Machine-learning estimates, not calculations

Within surrogate r2SCAN+rVV10, a film of B2 YAg(110) on trigonal Ho2O2Se(01-11) (remark: this method failed a lab check: work of separation) is found to have an ideal work of separation of 1.8 J/m².